Source of all values: a machine-learned model estimating the named method's output, not calculations or measurements. Some random noise has been added.

The surrogate HSE06 prediction for the sequential binding energy (energy with which the preformed neutral cluster holds one further neutral interstitial) of an interstitial molybdenum atom held at the vacancy-centred Sb3V cluster in diamond-cubic Ge (Fd-3m) is 1.35 eV.
Surrogate HSE06 puts the interstitial-to-cluster binding energy for diamond-cubic Ge (Fd-3m) containing interstitial sodium attached to the dopant-decorated vacancy Al3V (remark: all defects neutral) at 0.95 eV.
If you need the sequential binding energy (energy with which the preformed neutral cluster holds one further neutral interstitial) for interstitial fluorine added to a dopant-vacancy complex of composition BiV in Ge, surrogate HSE06 gives about 1.7 eV.
The binding energy of the complex (positive = bound) for neutral pair from neutral constituents that surrogate HSE06 assigns to the (Br$_\text{Ge}$–S$_\text{Ge}$) defect complex in diamond-cubic germanium is 2.05 eV.
Based on surrogate HSE06, the binding energy (positive if they attract) (between neutral defects) for oxygen substituting for silicon adjacent to gallium substituting for silicon in zinc-blende Si0.5Ge0.5 (ordered alloy) is estimated at 1.0 eV.
Estimated E_bind for neutral defects (isolated defects minus complex) for interstitial Mo next to interstitial Ni in diamond cubic Si (Fd-3m) (surrogate HSE06): 1.3 eV.
For the association energy (neutral pair from neutral constituents, positive if bound) for the complex formed by a substitutional As dopant and interstitial Fe (As_Si–Feᵢ) in Si-I, the surrogate HSE06 value is about 0.4 eV.
Q: What is the surrogate HSE06 pairing energy (isolated defects minus complex) for neutral pair from neutral constituents for the (Re_Ge–Hf_i) defect complex in diamond-cubic Ge? A: about 2.08 eV.
Our surrogate HSE06 estimate of the complex binding energy for neutral defects (isolated defects minus complex) for an interstitial Cr atom neighboring an interstitial vanadium atom in Ge is 2.04 eV.
When an interstitial carbon atom attached to a vacancy decorated with one In on adjacent substitutional sites in α-Ge (remark: all defects neutral) is treated with surrogate HSE06, the interstitial-to-cluster binding energy is about 4.5 eV.
The surrogate HSE06 result for the total neutral-cluster binding energy of a complex of one vacancy and one Se and one Ge on adjoining lattice sites in diamond cubic silicon is about 3.18 eV.
